compound  space group  system  method  remark  result
Bi4HfSn2O12  P-1  -  ML-r²SCAN  -  isotropic average of the lattice thermal conductivity tensor at 300 K without isotopic disorder (phonon Boltzmann equation, r2SCAN meta-GGA) 1.90 W/(m K)
(011̄4)-oriented MgS surface  P3̄m1  -  ML-r2SCAN+rVV10  -  valence band maximum below the vacuum level 5.86 eV
LiVO(AsO₄)  P2₁/m  -  ML-r2SCAN+U and HSE06  -  static relative permittivity 10.8
La₂O₃ (0001) (P3̄m1) with a BeAl₂O₄ (100) (Pnma) overlayer  -  -  ML-r2SCAN+rVV10 with HSE06 band edges  -  band offset VBM(BeAl₂O₄) − VBM(La₂O₃) -0.33 eV
CuZrPuO5  P212121  -  ML-r²SCAN  -  CBM effective mass 12.3 m_0
ZnFe₂Co₇Si₆  Pnma  -  ML-r2SCAN, quasi-harmonic to first order  -  direction-averaged linear expansion coefficient αL(300 K) computed with the r2SCAN functional 9.9 10⁻⁶/K
Zr₂Ni (110) (I4/mcm) on Si₃Ge (112) (P4̄m2) [diamond structure (110)], coincidence cell 4  -  -  ML-r2SCAN+rVV10 with HSE06 band edges  this method failed a lab check  n-type Schottky barrier height 0.40 eV
junction between BaHfₓTi₁₋ₓO₃ (x = 0.75) and PbTiO₃, strained to LSAT (001)  -  -  an ML model of a dielectric-dependent hybrid + SOC  this method failed a lab check  band offset CBM(PbTiO₃) − CBM(BaHf₀.₇₅Ti₀.₂₅O₃) -0.81 eV
LaCuO2  P21/m  -  ML-r²SCAN  -  static relative permittivity 13.7
CdP₂  P4₃2₁2  -  ML-r²SCAN  without LO-TO splitting  top zone-centre optical mode 459 cm⁻¹
C₁₃H₁₈F₃NO₄  P2₁  -  ML-r2SCAN+rVV10  -  modulus of rigidity 5.4 GPa
Mg₂Sn₂AsP₃  C2  lithium substituting for magnesium (Li_Mg)  an ML model of the study of a defect (r2SCAN+rVV10, against HSE06's band edges)  further charges may be stable  ΔHf of the defect at EF = E_VBM + Eg/2 in its most favorable growth limit 0.83 eV
Ca₂WMoO₈  I4̄  -  ML-r²SCAN  -  modulus of rigidity 36.2 GPa
Pd₇S₂  P6̄2m  -  ML-r²SCAN  -  enthalpy of formation -0.21 eV atom⁻¹
amorphous Sb29As7Ge7Te57  -  -  ML-r2SCAN with HSE06's shift  a learned potential made the glass; this method failed a lab check  predicted Tauc bandgap Eg 0.63 eV
Sc₁₂Ga₁₂Fe₉Co₅Cu  Immm  -  ML-r²SCAN  -  plasma frequency 1.94 eV
Cd4SbAs3  Pbcm  -  ML-r2SCAN+rVV10  -  predicted Eg 0.26 eV
YCu₂Ga₂  P4/nmm  -  ML-r²SCAN  -  enthalpy of formation -0.48 eV atom⁻¹
WSSe monolayer (Se side down) contacted by Tl (101̄0)  -  -  ML-r2SCAN+rVV10 with HSE06 band edges  this method failed a lab check  n-type Schottky barrier height 0.59 eV
Be₅Te₃O₂  I4̄m2  tellurium vacancy (V_Te)  ML-r2SCAN with HSE06 band edges  further charges may be stable  (+/0) thermodynamic transition level above the valence band edge 1.48 eV
U₂Cu₄As₅  I4/mmm  neutral uranium vacancy (V_U), U-rich  ML-r²SCAN  -  defect formation enthalpy ΔHf 3.40 eV
MgSnO₃  R3c  lithium substituting for magnesium (Li_Mg)  ML-r2SCAN with HSE06 band edges  further charges may be stable  (0/−) thermodynamic transition level above the valence band edge 1.38 eV
CrPd15Mg4  P4/mmm  -  ML-r²SCAN  -  enthalpy of formation -0.40 eV atom⁻¹
amorphous Zr₀.₆₅Sr₀.₃₅O₁.₆₅  -  -  ML-r2SCAN with HSE06's shift  a learned potential made the glass; this method failed a lab check  predicted Tauc bandgap Eg 5.26 eV